Crystal & Space group & Theory & Position of the reflectivity dip [nm] \\
\hline
AcYRe₂Si₃C & Pnc2, no. 30 & ML-r2SCAN & 506 \\
Sr₂Ga₄Ge₃Bi & P-4m2, no. 115 & ML-r2SCAN & 614 \\
Pt₂CuSn₂ & P-3m1, no. 164 & ML-r2SCAN & 613 \\
RaZr2O4 & Cmcm & ML-r2SCAN & 435 \\
CaLaAu₂ & P4/mmm, no. 123 & ML-r2SCAN & 425 \\
Au2Mn & I4/mmm & ML-r2SCAN & 474 \\
Sr₂NiCuN & Imm2, no. 44 & ML-r2SCAN & 576 \\
BaMgV₈ & I4₁/amd, no. 141 & ML-r2SCAN & 479 \\